Approximate values from a learned model for known or invented materials:

* interface between diyttrium carbide and aluminum nitride (0001): ML-r²SCAN specific interfacial energy 0.88 J m⁻²
* fluorite-structured calcium fluoride (110) covered by cobalt aluminide (110): ML-r2SCAN+rVV10 (remark: this method failed a lab check) W_sep 0.53 J m⁻²
* zinc sulfide (110) [F-43m]/lanthanum chromite (100) [Pnma] stack: ML-r2SCAN+rVV10 with HSE06 band edges E_v(ZnS) - E_v(LaCrO3) 0.88 eV
* BL Mg3Fe2O5Cl2: ML-r2SCAN+rVV10 (remark: this method failed a lab check) work of separation W_sep 0.299 J m⁻²
* HfCuGe in I4/mmm, neutral hafnium vacancy, μ_Hf at the Hf-rich limit: ML-r²SCAN defect formation energy 3.66 eV
* HfZnAs2 in P3m1, neutral zinc vacancy, μ_Zn at the Zn-rich limit: ML-r²SCAN defect formation energy 1.00 eV
* BaPtSn3 in I4mm: ML-r²SCAN unscreened plasma frequency 4.19 eV
* YPtAuCd in F-43m, (100) surface: ML-r²SCAN surface energy σ 1.21 J m⁻²